{"formula": "ScIrPtSn", "sg": "F-43m", "xc": "ML-r2SCAN", "Fermi-level density of states [per eV per atom]": 0.569}
{"formula": "RbZnScF₆", "sg": "Imma", "xc": "ML-r²SCAN+U", "density of states effective mass of holes [m_0]": 4.4}
{"formula": "SiGeTe₅Mo₂Se₂", "sg": "P1", "xc": "ML-r²SCAN shifted to the HSE06 gap", "n (E ∥ c, λ = 589 nm)": 4.05}
{"formula": "Rb₂PdTe₂", "sg": "Immm", "xc": "ML-r²SCAN+rVV10 shifted to the HSE06 gap", "zero-frequency electronic birefringence Δn(0)": 1.00}